# Predictions of a model fitted to DFT for real and hypothetical materials

Within ML-r2SCAN, Ca2Rh3IrAs4 [P-4m2] is found to have an unscreened plasma frequency of 3.71 eV.
Within ML-r2SCAN+rVV10 with HSE06 band edges, CuZn (110) on a ZrO2 (−111) (baddeleyite type) substrate is found to have an n-type barrier height of 1.48 eV.
Cu2ZnSiS4 (110) [Pmn2_1] on top of Cs2TeBr6 (111) [Fm-3m] was studied in ML-r2SCAN+rVV10 with HSE06 band edges, where its valence-band edge of Cu2ZnSiS4 above that of Cs2TeBr6 equals 1.30 eV.
A gallium antisite on the calcium site (Ga_{Ca}) in CaGaON [Pca2_1] was studied in ML-r2SCAN with HSE06 band edges (remark: further charges may be stable), where its charge-state transition level (+/0) referenced to the VBM equals 2.72 eV.
The (0001) surface of Ba2Ge [P-62m] was studied in ML-r2SCAN, where its E_surf equals 0.47 J/m².
Within ML-r2SCAN+U, the (111) surface of copper germanate [Cc] is found to have an IP of 6.93 eV.
Si-Hf-Ti-O glass (cation ratio Si:Hf:Ti = 43:42:15) was studied in ML-r2SCAN (remark: a learned potential made the glass), where its static dielectric constant equals 10.5.
Au8In2Sn [Immm] was studied in ML-r2SCAN, where its formation energy from the elements equals -0.08 eV atom⁻¹.
Within ML-r2SCAN+rVV10 with HSE06 band edges, the Co (10-10)/single-layer arsenene junction (remark: this method failed a lab check) is found to have an n-type barrier height of 0.82 eV.
Within ML-HSE06 with spin-orbit coupling where it matters, averaged at 300 K, Ge2Bi2S [P4332] is found to have a ⟨mh*⟩ (HSE06) of 0.287 m0.
Within ML-r2SCAN+D3, S-As-Sb glass (34 at.% As and 20 at.% Sb, balance S) (remark: a learned potential made the glass) is found to have a formation energy E_f of -0.06 eV atom⁻¹.
Ag4ScF7 [Pccn] was studied in ML-HSE06, where its estimated Eg equals 2.79 eV.
Within ML-r2SCAN+rVV10, amorphous Al80Ti11Cr9 oxide (remark: a learned potential made the glass) is found to have a modulus of elasticity in tension of 152 GPa.
Ba3PtZrS6 [P-1] (carriers: both) was studied in ML-HSE06 with spin-orbit coupling where it matters, averaged at 300 K, where its ⟨mh*⟩ (HSE06) equals 2.07 m0.
Within ML-r2SCAN, KAgRhF5 [C2/c] is found to have a hole effective mass mh* of 5.4 m0.
Within ML-r2SCAN, one calcium and one scandium atom with their lattice sites swapped in CaScSi [I4/mmm] (charge: 0) is found to have a close anti-site pair energy of 0.98 eV.
Within ML-r2SCAN, the (131) surface of Ca2SrRh [Cmcm] is found to have an electron work function of 2.70 eV.
CaRh2Sn4 [Pnma] was studied in ML-r2SCAN, where its formation energy from the elements equals -0.56 eV atom⁻¹.
Within an ML model of the study of a defect (r2SCAN, against HSE06's band edges), interstitial H in AgInSe2 [I-42d] (remark: further charges may be stable) is found to have an E_f(defect) at EF = (EV + EC)/2 for the most favorable chemical potentials of 1.19 eV.
SiO2 (100) [I-42d] with a HoHg (100) [Pm-3m] overlayer was studied in ML-r2SCAN+rVV10 with HSE06 band edges (remark: this method failed a lab check; 4f levels left out), where its n-type barrier height equals 2.12 eV.
Within ML-r2SCAN, Au4BiSb3 [Pm-3m] is found to have an unscreened plasma frequency of 9.27 eV.
BaTiO3 (100) [Amm2] on top of KErS2 (10-14) [R-3m] was studied in ML-r2SCAN+rVV10 with HSE06 band edges (remark: 4f levels left out), where its valence-band edge of BaTiO3 above that of KErS2 equals -2.00 eV.
Within ML-r2SCAN+rVV10, WC (10-10) [P-6m2] covered by Co2Si (001) [Pnma] (remark: this method failed a lab check) is found to have a work of interfacial separation of 4.51 J/m².
C18H30Br2O2V2CuS2 [P-1] was studied in ML-r2SCAN+rVV10, where its formation energy from the elements equals -0.25 eV atom⁻¹.
aluminum zirconium hafnium tellurium oxide glass (Al0.4Zr0.32Hf0.18Te0.1O1.8) was studied in ML-r2SCAN+rVV10 (remark: a learned potential made the glass), where its modulus of elasticity in tension equals 131 GPa.
Ag (111) on a rock salt-structured KBr (001) substrate was studied in ML-r2SCAN+rVV10 with HSE06 band edges, where its n-type barrier height equals 2.42 eV.
Within ML-r2SCAN, the (100) surface of Ag2ScGe [Pmm2] is found to have an E_surf of 1.09 J/m².
Within ML-r2SCAN, CaNiIn2 [Cmcm] is found to have an electrical resistivity at 300 K of 15.1 μΩ·cm.
SiYScON glass (19.1 at.% Si, 14.9 at.% Y, 4.2 at.% Sc, 51.2 at.% O and 10.5 at.% N) was studied in an ML model of a learned potential, where its ρ equals 3.82 g/cc.
Zn2Cd3O8 [P6_3/m] (for T = 300 K) was studied in ML-r2SCAN+U, where its isotope-pure lattice thermal conductivity (LTC) equals 2.75 W/mK.
two-layer CoPtTe4 was studied in ML-r2SCAN+rVV10 (remark: this method failed a lab check), where its interlayer separation energy equals 0.720 J/m².
a Cu3Tc/amorphous Al2O3 gate stack was studied in ML-r2SCAN (remark: a learned potential made the glass), where its unrelaxed work of separation equals 1.12 J/m².